# A fitted model's guesses

ML-r2SCAN+rVV10 predicts that a-La$_{0.67}$Y$_{0.13}$Al$_{0.11}$Hf$_{0.09}$O$_{0.906}$N$_{0.426}$ (remark: a learned potential made the glass) has a density of 6.13 g/cm³.
ML-r2SCAN+rVV10 gives amorphous 82.6SnO$_{2}$-8.7In$_{2}$O$_{3}$-8.7GeO$_{2}$ (mol%) (remark: a learned potential made the glass) a density of 6.48 g/cm³.
ML-r2SCAN+rVV10 predicts that a-Si$_{0.59}$B$_{0.41}$O$_{0.993}$N$_{0.535}$ (remark: a learned potential made the glass) has a density of 2.27 g/cm³.
ML-r2SCAN+rVV10 gives a-Ge$_{19}$Sb$_{40}$Se$_{41}$ (remark: a learned potential made the glass) a density of 5.30 g/cm³.
ML-r2SCAN+rVV10 predicts that amorphous Ir74B26 oxynitride with 55% N (remark: a learned potential made the glass) has a density of 8.74 g/cm³.
ML-r2SCAN+rVV10 gives amorphous 44.8SiO$_{2}$-40.2MgO-14.9Al$_{2}$O$_{3}$ (mol%) (remark: a learned potential made the glass) a density of 2.79 g/cm³.
ML-r2SCAN+rVV10 predicts that amorphous 71In$_{2}$O$_{3}$-15.9Al$_{2}$O$_{3}$-13.1SnO$_{2}$ (mol%) (remark: a learned potential made the glass) has a density of 6.36 g/cm³.
ML-r2SCAN+rVV10 predicts that a-Sb$_{27}$Zr$_{13}$Se$_{49}$Te$_{11}$ (remark: a learned potential made the glass) has a density of 5.28 g/cm³.
ML-r2SCAN+rVV10 predicts that a-Ge$_{47}$Sn$_{16}$Se$_{26}$Te$_{11}$ (remark: a learned potential made the glass) has a density of 5.38 g/cm³.
ML-r2SCAN+rVV10 predicts that amorphous 69.2SiO$_{2}$-15.1B$_{2}$O$_{3}$-10.7Al$_{2}$O$_{3}$-5CaO (mol%) (remark: a learned potential made the glass) has a density of 2.24 g/cm³.
ML-r2SCAN+rVV10 predicts that amorphous Ge24Se36S40 (remark: a learned potential made the glass) has a density of 3.29 g/cm³.
ML-r2SCAN+rVV10 gives amorphous 31K$_{2}$O-24Y$_{2}$O$_{3}$-45HfO$_{2}$ (mol%) (remark: a learned potential made the glass) a density of 5.58 g/cm³.
ML-r2SCAN+rVV10 gives amorphous Zr53Fe36Ba11 oxide (remark: a learned potential made the glass) a density of 5.34 g/cm³.
ML-r2SCAN+rVV10 predicts that a-Si$_{35}$S$_{25}$Te$_{40}$ (remark: a learned potential made the glass) has a density of 3.45 g/cm³.
ML-r2SCAN+rVV10 gives amorphous Si69Al29B2 oxide (remark: a learned potential made the glass) a density of 2.35 g/cm³.
ML-r2SCAN+rVV10 predicts that amorphous 60.8HfO$_{2}$-14.6Ta$_{2}$O$_{5}$-12Al$_{2}$O$_{3}$-12.7SiO$_{2}$ (mol%) (remark: a learned potential made the glass) has a density of 7.38 g/cm³.
ML-r2SCAN+rVV10 gives amorphous Bi81Nb19 oxide (remark: a learned potential made the glass) a density of 7.78 g/cm³.
ML-r2SCAN gives a-Co$_{57}$B$_{40}$P$_{3}$ (remark: a learned potential made the glass) a density of 7.56 g/cm³.
ML-r2SCAN+rVV10 gives amorphous 55SiO$_{2}$-45TiO$_{2}$ (mol%) (remark: a learned potential made the glass) a density of 2.78 g/cm³.
ML-r2SCAN+rVV10 gives a-As$_{16}$Te$_{46}$S$_{38}$ (remark: a learned potential made the glass) a density of 4.46 g/cm³.
ML-r2SCAN+rVV10 gives amorphous Sb31As17Te52 (remark: a learned potential made the glass) a density of 5.75 g/cm³.
ML-r2SCAN+rVV10 predicts that a-In$_{9}$Sb$_{11}$Se$_{56}$Ta$_{24}$ (remark: a learned potential made the glass) has a density of 7.06 g/cm³.
ML-r2SCAN+rVV10 predicts that amorphous Si68Ti18Y14 oxide (remark: a learned potential made the glass) has a density of 2.89 g/cm³.
ML-r2SCAN+rVV10 gives amorphous 70.9Al$_{2}$O$_{3}$-29.1ZnO (mol%) (remark: a learned potential made the glass) a density of 3.47 g/cm³.
ML-r2SCAN+rVV10 gives a-Sb$_{40}$Ag$_{8}$Se$_{52}$ (remark: a learned potential made the glass) a density of 5.55 g/cm³.
ML-r2SCAN+rVV10 predicts that a-Ge$_{24}$Ta$_{20}$S$_{41}$Te$_{15}$ (remark: a learned potential made the glass) has a density of 5.64 g/cm³.
ML-r2SCAN gives amorphous B60Mo29W7Si4 (remark: a learned potential made the glass) a density of 8.15 g/cm³.
ML-r2SCAN+rVV10 predicts that amorphous As58Te42 (remark: a learned potential made the glass) has a density of 5.27 g/cm³.
ML-r2SCAN+rVV10 predicts that a-Si$_{0.58}$La$_{0.31}$Al$_{0.11}$O$_{0.895}$N$_{0.597}$ (remark: a learned potential made the glass) has a density of 4.21 g/cm³.
ML-r2SCAN+rVV10 predicts that amorphous Ga21Se53S26 (remark: a learned potential made the glass) has a density of 3.91 g/cm³.
ML-r2SCAN+rVV10 gives amorphous 58.8In$_{2}$O$_{3}$-23.5WO$_{3}$-9.2Ga$_{2}$O$_{3}$-8.4SnO$_{2}$ (mol%) (remark: a learned potential made the glass) a density of 6.80 g/cm³.
ML-r2SCAN+rVV10 gives amorphous Al71Na19Ti10 oxide (remark: a learned potential made the glass) a density of 2.96 g/cm³.